# Learned estimates of DFT results for materials that may not exist

Calculations on NaScV2O6 (Pmc21) with ML-HSE06 yield a predicted band gap of 1.99 eV.
Calculations on a missing palladium atom (VPd) in Mg$_3$Mn$_2$Cd$_2$Ge$_2$Pd$_2$Se$_{11}$ (P-1) with ML-r2SCAN+rVV10 with HSE06 band edges (remark: further charges may be stable) yield a (−1/0) thermodynamic transition level above the valence band edge of 0.62 eV.
Calculations on one iron and one rhodium atom with their lattice sites swapped in intermetallic Sc$_4$FeRh (C2/c) (charge: 0) with ML-r2SCAN yield a site-exchange energy for two neighboring atoms of 0.25 eV.
Calculations on the copper beryllium aluminum oxide CuBe$_3$AlO$_5$ (P3m1) with ML-r2SCAN yield a ΔH$_f$ of -2.68 eV per atom.
With ML-r2SCAN+rVV10, we obtain for Cd$_2$AlSbSe$_2$ (P3m1) an effective mass of electrons of 0.113 mₑ.
Calculations on Bi3SbO7 (P-1) with ML-r2SCAN, without spin-orbit coupling, over all directions yield an effective mass of electrons of 0.96 mₑ.
Calculations on the dilute limit of Pd doping in Zr (P6$_3$/mmc) with ML-r2SCAN yield a solution enthalpy referenced to the pure solute element of -0.47 eV.
With ML-r2SCAN+rVV10, we obtain for intermetallic RuBi$_2$ (I4/mcm) a bulk modulus K of 107 GPa.